Calculated results with some random noise added

crystal & space group & system & method & remark & result \\
\hline
wurtzite GaN & P6$_3$mc & gallium–nitrogen divacancy (V$_{Ga}$–V$_{N}$) & approximate hybrid DFT (HSE06) & - & binding energy of the complex ((V$_{Ga}$–V$_{N}$)$^{-}$ from V$_{Ga}^{2-}$ + V$_{N}^{+}$, isolated defects minus complex) 2.74 eV \\
ZB GaAs & - & silicon–hydrogen defect pair (Si$_{As}$–H$_{i}$) & approximate hybrid DFT (HSE06) & - & binding energy of the complex (neutral defects, isolated defects minus complex) 2.17 eV \\
wurtzite ZnO & P63mc & Mg on Zn's site next to a vacancy of O & approximate hybrid DFT (HSE06) & - & binding energy of the complex (E$_F$ = E$_v$ + E$_g$/2, isolated defects minus complex) -0.42 eV \\
cubic ZnS & - & aluminum–chlorine defect pair (Al$_{Zn}$–Cl$_{S}$) & approximate hybrid DFT (HSE06) & Al_Zn–Cl_S(+2) is lower with its parts further apart & binding energy of the complex ((Al$_{Zn}$–Cl$_{S}$)$^{2+}$ from Al$_{Zn}^{+}$ + Cl$_{S}^{+}$, isolated defects minus complex) -0.96 eV \\
alpha-quartz SiO2 & P3221 & As on Si's site next to P on Si's site & approximate hybrid DFT (HSE06) & - & binding energy of the complex ((As$_{Si}$–P$_{Si}$)$^{2+}$ from As$_{Si}^{+}$ + P$_{Si}^{+}$, isolated defects minus complex) -1.08 eV \\
monoclinic HfO$_2$ & - & silicon–titanium defect pair (Si$_{Hf}$–Ti$_{Hf}$) & approximate hybrid DFT (HSE06) & the host may rearrange around Si_Hf–Ti_Hf(+2) & binding energy of the complex ((Si$_{Hf}$–Ti$_{Hf}$)$^{2+}$ from Si$_{Hf}^{+}$ + Ti$_{Hf}^{+}$, isolated defects minus complex) 0.13 eV \\
ordered Hf$_{0.5}$Zr$_{0.5}$O$_2$ & Pc & silicon–tungsten defect pair (Si$_{Hf}$–W$_{Hf}$), alloy in an ordered configuration & approximate hybrid DFT (HSE06) & some electrons of Si_Hf–W_Hf(-6) may be the host's own; Si_Hf–W_Hf(-6) may not be converged; the host may rearrange around Si_Hf–W_Hf(-6); some electrons of Si_Hf(-2) may be the host's own; some electrons of W_Hf(-4) may be the host's own & binding energy of the complex ((Si$_{Hf}$–W$_{Hf}$)$^{6-}$ from Si$_{Hf}^{2-}$ + W$_{Hf}^{4-}$, isolated defects minus complex) -0.12 eV \\
zinc-blende GaSb & F-43m & Zn on Ga's site next to a vacancy of Sb & approximate hybrid DFT (HSE06) & the host may rearrange around Zn_Ga–v_Sb(-2); v_Sb(-1) can rearrange into a lower defect; v_Sb can rearrange into a lower defect & binding energy of the complex (n-type limit, E$_F$ = E$_c$, isolated defects minus complex) 0.32 eV \\
cubic Y2O3 & Ia-3 & Al on Y's site next to Hf on Y's site & approximate hybrid DFT (HSE06) & - & binding energy of the complex (Fermi level at the host's own trapped hole's level, isolated defects minus complex) -0.53 eV \\
wurtzite AlN & - & magnesium–silicon defect pair (Mg$_{Al}$–Si$_{Al}$) & approximate hybrid DFT (HSE06) & - & binding energy of the complex ((Mg$_{Al}$–Si$_{Al}$)$^{+}$ from Mg$_{Al}^{0}$ + Si$_{Al}^{+}$, isolated defects minus complex) -0.09 eV \\
alpha-Al2O3 & R-3c & Ca on Al's site next to Zn on Al's site & approximate hybrid DFT (HSE06) & - & binding energy of the complex ((Ca$_{Al}$–Zn$_{Al}$)$^{0}$ from Ca$_{Al}^{0}$ + Zn$_{Al}^{0}$, isolated defects minus complex) 0.91 eV \\
InGaZnO$_4$ & P2/m & fluorine–magnesium defect pair (F$_{O}$–Mg$_{Zn}$), alloy in an ordered configuration & approximate hybrid DFT (HSE06) & - & binding energy of the complex ((F$_{O}$–Mg$_{Zn}$)$^{+}$ from F$_{O}^{+}$ + Mg$_{Zn}^{0}$, isolated defects minus complex) -0.08 eV \\
rhombohedral perovskite LaAlO$_3$ & - & hafnium–vacancy defect pair (Hf$_{Al}$–V$_{Al}$) & approximate hybrid DFT (HSE06) & - & binding energy of the complex (neutral defects, isolated defects minus complex) 4.43 eV \\
baddeleyite (ZrO$_2$) & - & chlorine–gallium defect pair (Cl$_{O}$–Ga$_{Zr}$) & approximate hybrid DFT (HSE06) & - & binding energy of the complex (neutral defects, isolated defects minus complex) 5.54 eV \\
CuAu-I ordered InGaAs2 & P-4m2 & S on As's site next to Te on As's site, an ordered alloy & approximate hybrid DFT (HSE06) & - & binding energy of the complex ((S$_{As}$–Te$_{As}$)$^{2+}$ from S$_{As}^{+}$ + Te$_{As}^{+}$, isolated defects minus complex) -0.28 eV \\
β-Si$_3$N$_4$ & P6$_3$/m & oxygen–hydrogen defect pair (O$_{N}$–H$_{i}$) & approximate hybrid DFT (HSE06) & the host may rearrange around O_N–H_i(0); the host may rearrange around O_N(0) & binding energy of the complex (neutral defects, isolated defects minus complex) 4.07 eV \\